Estimates, from a fitted model

Table. ML-estimated volume per atom [Å³].
Ho3AlIn4Sb8 | 28.0
InSbAs4S9 | 23.4
TiGaIr2 | 14.20
AsBC6I3H9 | 15.52
Gd2.985Nd0.015Sc1.99Cr0.01Al3O12 | 11.83
Cs2Y5F9 | 19.49
BaGeO6Te | 14.51
La2H8SN5O4 | 10.84